Compound & Symmetry & Method & Result \\
\hline
Mg8OSSe6 & Pm-3m, No. 221 & ML-r2SCAN+rVV10 & speed of longitudinal sound waves 6.04 km/s \\
Ba3O16Sr21 & P2, No. 3 & ML-r²SCAN & optical dielectric constant (real part, 633 nm) 0.8 \\
Ba5As2OSe & I-4m2 & ML-r2SCAN+rVV10 shifted to the HSE06 gap & n at 589 nm 3.06 \\
Au4Cd & P-6m2, No. 187 & ML-r²SCAN & unscreened intraband plasma energy 8.08 eV \\